Estimates, from a fitted model

For each compound: ML-estimated bandgap [eV]; ML-estimated zero-frequency dielectric constant; ML-estimated average volume per atom [Å³]; ML-estimated bulk modulus [gigapascals]; ML-estimated melting point T_m [K]
K2Ag3Sb2.4As0.6S7 = 2.1, 17, 25, 23.4, 780
Mg2.75Zn0.25MoN4 = 3.0, 10, 12.8, 120, 1837
Nd0.25Gd0.75CrO3 = 3.1, 21, 11.4, 198, 2560
Cd10Ag6Se8S5 = 1.4, 11, 25, 52, 1258
BaCo2O4 = 1.2, 13, 13.6, 98, 1755
Bi2Te1.04S1.96 = 0.32, 90, 28, 40.2, 1001
Cl0.3976O0.5964Nb0.1Al0.906 = 1.4, 13, 15.6, 70, 1293
Sr0.85Ba0.15NiF4 = 5.2, 7.9, 13.4, 70, 1382
GaAg5S4 = 1.6, 13, 20, 54, 1144
Rb4ZnO3 = 2.9, 9, 23, 32.5, 978
Rb2PdCl4I2 = 1.6, 9, 31, 15.4, 637
Cu0.1Ag0.9GaSe2 = 1.8, 10, 24, 53, 1123
Cs1.9Rb0.1Sn3Sb2S10 = 2.3, 22, 28, 20.9, 902
CeCdSnH = 0.58, 24, 21, 59, 1220
Rb2VAgO4 = 2.9, 8, 18.9, 36.4, 1050
Na3AlP0.5N1.5 = 1.8, 12, 16.0, 51, 1180
Rb5Li2Gd2ICl12 = 5.5, 7.1, 30, 21.3, 919
K2MgSn3Se8 = 1.9, 11, 30, 19.0, 881
CsCuSiS3 = 3.0, 7.5, 26, 26.4, 1008
GdFe2AsO6 = 2.5, 13, 12.3, 111, 1538
K2TeSe2 = 1.4, 10, 33, 18.1, 725
Zn2.9Ni0.1N2 [Ia-3] = 1.4, 15, 11.6, 151, 1453
Y2.76Fe0.24NTe3 = 0.9, 18, 27, 54, 1702
Nd3Re0.95Mo0.05O8 = 2.0, 21, 13.7, 138, 2027